ML estimates for real and hypothetical materials

With ML-DFT (r2SCAN), we obtain for glassy W0.6Hf0.25Si0.15O2.6 (remark: a learned potential made the glass) a static dielectric constant ε0 of 9.4. With ML-r²SCAN+rVV10, we obtain for glassy Ge0.62Al0.38O1.81 (remark: a learned potential made the glass) a dens. of 3.75 g cm⁻³.